ML estimates for materials that may not exist (not calculations)

CaCd2TeO6 [P21/c] by ML-r²SCAN → incompressibility 135 GPa
Ba3As14 (001) [P21/c] grown on CuInSe2 (110) [I-42d] by ML-r2SCAN+rVV10 with HSE06 band edges → valence band offset of Ba3As14 with respect to CuInSe2 -0.60 eV
CrB/InGaP2 (110) Schottky junction by ML-r2SCAN with HSE06 band edges (remark: this method failed a lab check) → electron injection barrier 0.66 eV
Bi2O2(TeO3) [Aem2], Pm_{Bi} center, at the chemical potential limit most favorable to the defect by ML-r2SCAN+rVV10 with HSE06 band edges (remark: further charges may be stable) → formation energy for E_F in the middle of the band gap 0.15 eV
film of Sn3Al on amorphous HfO2 by ML-r²SCAN (remark: a learned potential made the glass) → work of adhesion W_ad for rigid separation 1.16 J m⁻²
Ti3Zn4Al5 [Pmmm] by ML-r²SCAN → unscreened plasma frequency 3.74 eV
tetragonal PbTiO<sub>3</sub> [#99], erbium atom occupying a lead lattice site by ML-HSE (remark: further charges may be stable; 4f levels left out) → charge-state transition level (+1/0) referenced to the VBM 2.79 eV
Ba2InIrAl6 [P3] by ML-HSE → estimated E_gap 0.00 eV
Cu2GeSe3 (010) [Cc] grown on CaSb2O6 (10-11) [P-31m] by ML-r2SCAN+rVV10 with HSE06 band edges → valence band offset of Cu2GeSe3 with respect to CaSb2O6 3.54 eV
CsO (011) [Immm]/CaMg2Bi2 (10-11) [P-3m1] junction by ML-r2SCAN+rVV10 (remark: this method failed a lab check) → work of separation (WoS) 0.23 J m⁻²
K2Pt (111) [Fm-3m] grown on Rb2P3 (001) [Fmmm] by ML-r2SCAN+rVV10 with HSE06 band edges → valence band offset of K2Pt with respect to Rb2P3 -0.76 eV
NiIr3 [Pnma] by ML-r²SCAN → orientation-averaged linear expansion coefficient α(300 K) 7.7 ppm/°C